Estimates for ideal, clean interfaces

diamond-type C (111)/W (110) interface; estimated r²SCAN+rVV10 (remark: this method failed its lab check); work of separation 2.97 J/m²
NbIr (101) on a Xe (111) substrate; estimated r²SCAN+rVV10 (remark: this method failed a lab check: work of separation); work of separation 0.28 J/m²
Au (100) on a Rb₂PtC₂ (112̄0) substrate; estimated r²SCAN+rVV10 (remark: this method failed a lab check: work of separation); work of separation 1.16 J/m²
HfB₂ (0001) on a PbF₂ (111) substrate; estimated r²SCAN+rVV10 (remark: this method failed a lab check: work of separation); work of separation 2.32 J/m²
Cu₃TaS₄ (100) on a Gd₃NbO₇ (010) substrate; estimated r²SCAN+rVV10; work of separation 0.94 J/m²
P63/mmc C(0001) on P-3m1 Mg3Sb2(10-11); estimated r²SCAN+rVV10 (remark: this method failed a lab check: work of separation); work of separation 0.3 J/m²
NbAs (001) on a TaSi₂ (101̄0) substrate; estimated r²SCAN+rVV10; work of separation 4.33 J/m²
P63/mmc NiSb(10-10) on I41/amd YSi2(001); estimated r²SCAN+rVV10; work of separation 1.29 J/m²
Nb₂C (011̄1)/Zn (0001) interface; estimated r²SCAN+rVV10 (remark: this method has passed no lab check, and failed one on pairs that react); work of separation 2.62 J/m²
KCuO₂ (110) on a cubic PbTiO₃ (110) substrate; estimated r²SCAN+rVV10; work of separation 0.68 J/m²
I4/mcm Cr5B3(101) on P4/mmm FeNi(001); estimated r²SCAN+rVV10; work of separation 5.4 J/m²
TiO₂ (100) (P4₂/mnm) on a ThOSe (001) substrate; estimated r²SCAN+rVV10; work of separation 0.26 J/m²
P42/mnm MgF2(101) on P21 Te2O5(10-1); estimated r²SCAN+rVV10; work of separation 1.13 J/m²
InGaSb₂ (100) [zincblende (110)] on a GaSb (110) substrate; estimated r²SCAN+rVV10; work of separation 1.3 J/m²
MgCu₂ (100) on a TaB₂ (101̄2) substrate; estimated r²SCAN+rVV10; work of separation 3.4 J/m²
Ho₂O₂Se (011̄1) on a KCl (110) substrate; estimated r²SCAN+rVV10; work of separation 0.35 J/m²